# ML estimates (not first-principles results)

According to ML-r2SCAN meta-GGA, Cd₃Ga₂P₂Se₂S (Pmn2₁) has a bulk modulus of 63 GPa.

According to ML-r2SCAN meta-GGA, Sr₃Mg₆CrGe₄C₆ (I4/mmm) has a bulk modulus of 75 GPa.

According to ML-r2SCAN+rVV10, cubic TiC (100) covered by cubic ScAs (100) (remark: this method failed a lab check) has a work of separation of 1.3 J/m².

At the ML-r2SCAN meta-GGA level, the Ca–C exchange defect in CaNiC (P4₂/mmc) (charge: 0) shows an energy to exchange two nearby atoms of 6.6 eV.